Values estimated by a neural network for possibly hypothetical materials (not first-principles results)

At the ML-r2SCAN+rVV10 with HSE06 band edges level, a KCl(100)/InSb(110) junction shows a ΔEv (KCl relative to InSb) of -3.44 eV.

At the ML-r2SCAN+rVV10 with HSE06 band edges level, an InPO4(010)/LiTaO3(11-20) junction shows a ΔEv (InPO4 relative to LiTaO3) of -0.10 eV.

According to ML-r2SCAN+rVV10 with HSE06 band edges, P42/ncm AuBr(001) on I-42d MgSiAs2(100) has a ΔEv (AuBr relative to MgSiAs2) of -0.48 eV.

At the ML-r2SCAN+rVV10 with HSE06 band edges level, an As2S3(010)/NiSe(0001) (P63/mmc) junction shows a ΔEv (As2S3 relative to NiSe) of -1.07 eV.

At the ML-r2SCAN+rVV10 with HSE06 band edges level, a SrSe(100)/Na3P(0001) junction, coincidence cell 2 shows a ΔEv (SrSe relative to Na3P) of -1.24 eV.

At the ML-r2SCAN+rVV10 with HSE06 band edges level, a CaZn2P2(0001)/CaBr2(110) junction shows a ΔEv (CaZn2P2 relative to CaBr2) of 3.19 eV.

According to ML-r2SCAN+rVV10 with HSE06 band edges, a GaP(110)/AlInN2(010) [wurtzite (10-10)] junction has a ΔEv (GaP relative to AlInN2) of 1.13 eV.

At the ML-r2SCAN+rVV10 with HSE06 band edges level, a Sr3SiO5(101)/MoSe2(0001) junction, coincidence cell 2 shows a ΔEv (Sr3SiO5 relative to MoSe2) of -0.86 eV.

At the ML-r2SCAN+rVV10 with HSE06 band edges level, a GaS(0001)/YCuS2(100) junction, coincidence cell 2 shows a ΔEv (GaS relative to YCuS2) of 0.02 eV.

According to ML-r2SCAN+rVV10 with HSE06 band edges, a cubic ZnS(110)/rhombohedral Ga2S3(0001) junction has a ΔEv (ZnS relative to Ga2S3) of 0.20 eV.

At the ML-r2SCAN+rVV10 with HSE06 band edges level, P42/nmc Zn3P2(100) on I-42d CuInSe2(101) shows a ΔEv (Zn3P2 relative to CuInSe2) of 0.32 eV.

According to ML-r2SCAN+rVV10 with HSE06 band edges, F-43m GaP(110) on I-42m Cu2CdSnTe4(101) has a ΔEv (GaP relative to Cu2CdSnTe4) of -0.57 eV.

At the ML-r2SCAN+rVV10 with HSE06 band edges level, Pnnm FeAs2(101) on C2/c Y2SiO5(10-1) shows a ΔEv (FeAs2 relative to Y2SiO5) of 3.41 eV.

According to ML-r2SCAN+rVV10 with HSE06 band edges, a NaHoS2(10-14)/InVO4(010) junction (remark: 4f levels left out) has a ΔEv (NaHoS2 relative to InVO4) of 2.44 eV.

At the ML-r2SCAN+rVV10 with HSE06 band edges level, a RbLuS2(10-14)/LaSeF(10-12) junction shows a ΔEv (RbLuS2 relative to LaSeF) of -0.05 eV.

According to ML-r2SCAN+rVV10 with HSE06 band edges, P4/nmm SmSF(001) on Fd-3m Ge(111) (remark: 4f levels left out) has a ΔEv (SmSF relative to Ge) of -2.31 eV.

At the ML-r2SCAN+rVV10 with HSE06 band edges level, a MgNb2O6(100)/Si2N2O(100) junction shows a ΔEv (MgNb2O6 relative to Si2N2O) of 1.17 eV.

According to ML-r2SCAN+rVV10 with HSE06 band edges, a MgO(100)/LiC(101) junction has a ΔEv (MgO relative to LiC) of 0.09 eV.

At the ML-r2SCAN+rVV10 with HSE06 band edges level, Fd-3m MgAl2O4(100) on Pnna GeAsSe(001) shows a ΔEv (MgAl2O4 relative to GeAsSe) of -2.40 eV.

According to ML-r2SCAN+rVV10 with HSE06 band edges, a Ca2V2O7(001)/Cu3VS4(110) junction has a ΔEv (Ca2V2O7 relative to Cu3VS4) of -3.06 eV.

At the ML-r2SCAN+rVV10 with HSE06 band edges level, Pm-3m KMnF3(110) on P63/mmc MoTe2(0001) shows a ΔEv (KMnF3 relative to MoTe2) of -1.73 eV.

According to ML-r2SCAN+rVV10 with HSE06 band edges, a CaWO4(001)/Sr3Ti2O7(001) junction has a ΔEv (CaWO4 relative to Sr3Ti2O7) of -1.91 eV.

At the ML-r2SCAN+rVV10 with HSE06 band edges level, a RuIn3(001)/LaVO4(001) junction shows a ΔEv (RuIn3 relative to LaVO4) of 4.25 eV.

According to ML-r2SCAN+rVV10 with HSE06 band edges, a GdVO4(110)/cubic LaAlO3(110) junction (remark: 4f levels left out) has a ΔEv (GdVO4 relative to LaAlO3) of -1.11 eV.